# Machine-learning estimates for real and hypothetical materials (not simulated directly)

[ML-r2SCAN+D3] a-S₄₈Al₂₂Ge₁₆Sb₁₄ (remark: a learned potential made the glass): energy of formation per atom = -0.7 eV/atom
[ML-r2SCAN] Y₃Ag₂Ga₃ [#63]: ω_p = 2.9 eV
[ML-r2SCAN] Rb12Au6Pt [R-3], (01-12) surface: work function φ = 2.0 eV
[ML-r2SCAN+rVV10] Ag(111) on a WO₂(100) (tugarinovite structure) substrate (remark: this method failed a lab check): work of separation = 1.1 J/m2
[ML-r2SCAN] a-HfO₂-La₂O₃ (molar ratio 92.5:7.5) (remark: a learned potential made the glass): ε(0) = 20
[ML-r2SCAN] PdCuAuIn [F-43m]: shear modulus μ = 21 GPa
[ML-r2SCAN] NbN deposited on Ga₂AsSb(110): γ_int = 0.7 J/m2
[ML-r2SCAN] (1 0 1) Mg₄P₂O surface [#139], from the bulk band edges: ionization energy = 3.7 eV
[ML-r2SCAN] Pd₅Au [#65]: ω_p = 5.7 eV
[ML-r2SCAN+rVV10 with HSE06 band edges] film of TiSi₂(021) (Cmcm) on monoclinic Cu₂SiS₃(010) (remark: this method failed a lab check): Schottky barrier to the conduction band = 1.4 eV
[ML-r2SCAN with HSE06 band edges] Mo₃S₄ deposited on InAlP₂(110) (remark: this method failed a lab check): Schottky barrier to the conduction band = 1.2 eV
[ML-r2SCAN with HSE06 band edges] ordered Mg₀.₅Zn₀.₅O [#26], Al atom occupying a Zn lattice site (Al_Zn) (remark: further charges may be stable): E(0/+) - E_VBM = 3.8 eV